Surrogate-model predictions

| crystal | space group | system | theory | remark | result |
|---|---|---|---|---|---|
| ferroelectric orthorhombic HfO2 | - | As on O's site next to Ta on Hf's site | ML-predicted HSE06 | shallow levels aren't counted | transition level above valence band (-1/-2) 5.1 eV |
| beta-Ga2O3 | C2/m | nearest-neighbour configuration of a single Ga vacancy and the Ca-on-Ga substitution | estimated HSE06 | shallow levels aren't counted | thermodynamic -3/-4 level above the valence band 2.6 eV |
| C | Fd-3m | nearest-neighbor pair of a Cr atom at an interstitial site and an O_C substitution | estimated HSE06 | shallow levels aren't counted | +1/0 level, VBM-referenced 2.48 eV |
| 4H-SiC | - | complex of S occupying one C site and substitutional F on the C site at nearest-neighbour separation | estimated HSE06 | shallow levels aren't counted | ε(+1/0) above the valence band maximum 2.76 eV |
| hexagonal La2O3 | P-3m1 | Al on La's site next to S on O's site | ML-predicted HSE06 | shallow levels aren't counted | transition level above valence band (+4/+2) 1.77 eV |
| Hf0.5Zr0.5O2 in hafnia's polar orthorhombic form, with Hf and Zr in alternate (001) planes | - | Y replacing a Zr atom beside Re substituting for Zr | surrogate HSE06 | shallow levels aren't counted | ε(+1/0) − E_V 2.95 eV |
| α-Al2O3 | R-3c | first-neighbour pair formed by substitutional As on the O site and the Cl_i defect | estimated HSE06 | shallow levels aren't counted | ε(-1/-2) − E_V 5.11 eV |
| rutile SnO2 | P42/mnm | C_O substitution next to a zinc atom occupying a tin site | ML-HSE06 | shallow levels aren't counted | transition level above valence band (+2/0) 2.48 eV |
| hafnon, HfSiO4 | - | Fe on Si's site next to Ta on Si's site | surrogate HSE06 | shallow levels aren't counted | transition level above valence band (-2/-3) 6.48 eV |
| monoclinic ZrO2 | - | Fe on Zr's site next to Mn on Zr's site | ML-HSE06 | shallow levels aren't counted | ε(-2/-3) − E_V 3.04 eV |
| wurtzite BeO | - | C on the O site paired with a Be vacancy | surrogate HSE06 | shallow levels aren't counted | thermodynamic charge transition level (-2/-4) from the valence band 5.87 eV |
| zinc blende Si₀.₅Ge₀.₅ | F4̄3m | O in an interstitial position adjacent to a vanadium-for-Ge substitution, alloy in an ordered configuration | ML-estimated HSE | shallow levels aren't counted | (-1/+1) defect level above the top of the valence band 0.58 eV |
| zinc-blende InP | - | nearest-neighbour configuration of Sn substituting for In and the As-on-In substitution | ML-estimated HSE06 | shallow levels aren't counted | (+2/+1) level measured from the valence band maximum 0.54 eV |
| 2H-WSe2 | P63/mmc | vacancy left by a missing Se atom and the Ca_W substitutional defect on neighbouring sites | surrogate HSE06 | shallow levels aren't counted | ε(-1/-2) referenced to the valence band edge 1.01 eV |
| bulk hexagonal BN | - | complex of substitutional Nb on the B sublattice and W at a B site | estimated HSE06 | shallow levels aren't counted | transition level for +4/+3 relative to the VBM 0.62 eV |
| silicon | - | Na at an interstitial site with interstitial Si as its nearest neighbour | ML-predicted HSE06 | shallow levels aren't counted | transition level above valence band (+3/+1) 0.16 eV |
| anatase TiO2 | I41/amd | single Mg atom replacing Ti directly beside Mo at a site normally held by Ti | estimated HSE06 | shallow levels aren't counted | (+3/+2) level measured from the valence band maximum 0.58 eV |
| germanium | - | complex of platinum at a germanium site and tellurium replacing a germanium atom | ML-predicted HSE06 | shallow levels aren't counted | thermodynamic +1/0 level above the valence band 0.21 eV |
| α-GaN | - | Cd_Ga-N_i complex | ML-HSE06 | shallow levels aren't counted | transition level above valence band (+1/0) 0.96 eV |
| Si2N2O | Cmc21 | Nb on the Si sublattice in the first coordination shell of the H interstitial | estimated HSE06 | shallow levels aren't counted | transition level above valence band (-1/-2) 5.47 eV |
| ZB GaAs | - | B on Ga's site next to Sr on Ga's site | surrogate HSE06 | shallow levels aren't counted | ε(0/-1) − E_V 0.23 eV |
| wurtzite ZnO | - | Ag_Zn-Ge_Zn complex | surrogate HSE06 | shallow levels aren't counted | (+2/+1) level measured from the valence band maximum 0.35 eV |
| tetragonal SrTiO3 | - | 1NN complex of one F atom in place of a host O atom with Sn occupying one Sr site | ML-estimated HSE06 | shallow levels aren't counted | transition level above valence band (+3/+1) 2.57 eV |
| wurtzite AlN | - | As occupying one Al site in the first coordination shell of the Sn-on-Al substitution | ML-estimated HSE06 | shallow levels aren't counted | ε(+3/+1) referenced to the valence band edge 2.51 eV |